formula, symmetry, case, theory, result
Fr2Cs3V5Ag10Se15S5, "C2, No. 5", evaluated at temperature T = 300 K, ML-r2SCAN+rVV10, k_L (no isotope scattering) 0.273 W/m-K
Pt3In2, "P4/m, No. 83", (121) surface, an ML model of the study of adsorption in HSE06+D4 (starting from r2SCAN's structures), energy of adsorption of CO from the D4-corrected HSE06 hybrid functional -2.00 eV